Surrogate-model predictions

1. hexagonal Zn(0001)/ζ-Fe2N-type W2C(111) interface: surrogate r2SCAN+rVV10 work of separation 3.06 J m⁻²
2. tetragonal NbAs(001)/cubic LaSn3(100) interface: surrogate r2SCAN+rVV10 work of separation 3.5 J m⁻²